Neural-network predictions for possibly hypothetical materials (not calculations):

Formula; Symmetry; Method; Formation energy [eV per atom]
Li3Na2CuF9; P21/m; ML-r²SCAN; -2.50